Estimates from a network trained on simulations for materials that may not exist.

| Formula | Space group | Case | Method | Remark | Result |
|---|---|---|---|---|---|
| La6CoGe2S14 | P3 | (01-12) surface | ML-r2SCAN | - | specific surface energy 0.68 J/m^2 |
| C3H4Cl2CuTe2S | P21/c | - | ML-r²SCAN+rVV10 | - | effective mass of a hole (m*h) 4.0 m₀ |
| a-Si-Al-Zr-O (cation ratio Si:Al:Zr = 44:44:12) | - | - | ML-r2SCAN | a learned potential made the glass | static k value 6.97 |
| InZn2Y2 (011) | Immm | - | ML-r2SCAN | - | specific surface energy 1.17 J/m^2 |
| amorphous Hf51Al25La24 oxide | - | - | ML-r²SCAN+rVV10 | a learned potential made the glass | mass density 7.33 g/cc |
| BeMgS2 | Cm | temperature: 300 | ML-r2SCAN | - | isotope-pure κph at room temperature, averaged over directions (BTE, r2SCAN) 22.1 W/mK |
| amorphous Ge48Zn39Sn13 oxide | - | - | ML-r²SCAN+rVV10 | a learned potential made the glass | tensile modulus 83 GPa |
| aluminium nitride | P63mc | zinc replacing aluminum | ML-r2SCAN | further charges may be stable | E(+/0) - E_VBM 0.21 eV |
| IrTe2/single-layer PdS2 junction | - | - | ML-r²SCAN+rVV10 with HSE06 band edges | this method failed a lab check | ΦBn 0.95 eV |
| Sr2Ba2SiTe2 | I212121 | - | ML-r²SCAN+rVV10 | - | predicted energy gap 0.82 eV |
| junction between InxGa1−xAs (x = 0.5) and In0.5Al0.5As0.3125Sb0.6875, (001) orientation, at the in-plane lattice constant of In0.375Al0.625As | - | - | ML-HSE06+SOC | this method failed a lab check | VBO (In0.5Ga0.5As − In0.5Al0.5As0.3125Sb0.6875) -0.60 eV |
| CaSi on c-BN(110) | - | - | ML-r²SCAN with HSE06 band edges | this method failed a lab check | ΦBn 1.76 eV |
| a-Ta-Mg-O (cation ratio Ta:Mg = 58:42) | - | - | ML-r²SCAN+rVV10 | a learned potential made the glass | mass density 6.68 g/cc |
| YBaCsBr6 | C2 | - | ML-r²SCAN+rVV10 | - | effective mass of a hole (m*h) 8.0 m₀ |
| AlZn2SbAs4 | Pbcn | - | ML-r2SCAN | - | shear modulus of elasticity 35.8 GPa |
| CrMg gate electrode on amorphous HfO2 | - | - | ML-r2SCAN | a learned potential made the glass; this method failed a lab check | effective metal work function 3.29 eV |
| junction between AlAs1−xSbx (x = 0.125) and AlxGa1−xAs (x = 0.1875), (001) orientation, at the in-plane lattice constant of InP | - | - | ML-HSE06+SOC | this method failed a lab check | VBO (AlAs0.875Sb0.125 − Al0.1875Ga0.8125As) -0.33 eV |
| Sr7RbO7F (100) | P213 | - | ML-PBEsol | - | VBM depth below vacuum 3.26 eV |
| a-(Ti0.61Si0.27Hf0.08Zr0.04)O2 | - | - | ML-r²SCAN with HSE06's shift | a learned potential made the glass; this method failed a lab check | predicted Tauc bandgap Eg 4.26 eV |
| Ca2H3F | Cmcm | - | ML-HSE06 | - | predicted energy gap 3.42 eV |
| Ba4As2Te | P-4 | - | ML-HSEsol | - | static dielectric constant ε0 18.8 |
| V2FeIr | Pmmm | - | ML-r2SCAN | - | predicted energy gap 0.00 eV |
| Rb6AuBr5 | C2/m | - | ML-r²SCAN+rVV10 | - | effective mass of a hole (m*h) 10.8 m₀ |
| Ti3Ga6Cu4B6W3 | P3m1 | - | ML-r2SCAN | - | predicted energy gap 0.00 eV |
| B14H20CoS8O8 | P-1 | - | ML-r²SCAN+rVV10 | - | electron effective mass m* 23.4 m₀ |
| Fm-3m NaCl(110) on Fd-3m Si(110), fit 4 | - | - | ML-r²SCAN+rVV10 with HSE06 band edges | - | VBO (NaCl − Si) -4.29 eV |
| junction between AlxGa1−xAs (x = 0.125) and Al0.4375Ga0.5625As0.5Sb0.5, (110) orientation, at the in-plane lattice constant of In0.36Ga0.64As | - | - | ML-HSE06+SOC | this method failed a lab check | VBO (Al0.125Ga0.875As − Al0.4375Ga0.5625As0.5Sb0.5) -0.26 eV |
| MnCoGe2 | P21 | (10-2) surface | ML-r2SCAN | - | specific surface energy 0.97 J/m^2 |
| scheelite-type HfGeO4(001)–Pt(001) interface | - | - | ML-r²SCAN+rVV10 with HSE06 band edges | - | ΦBn 2.46 eV |
| Zr(0001) on Mo-ended Mo3Si(110) (A15 structure) | - | - | ML-r²SCAN+rVV10 | this method failed a lab check | work of separation (WoS) 4.39 J/m^2 |
| Au2PdPt (001) | Pmmn | - | an ML model of the study of adsorption in HSE06+D4 (starting from r²SCAN's structures) | - | adsorption energy ΔE_H calculated with HSE06+D4 -0.53 eV |
| 4H SiC(11-20) on Fm-3m K2Se(110) | - | - | ML-r²SCAN+rVV10 | this method failed a lab check | work of interfacial separation 0.77 J/m^2 |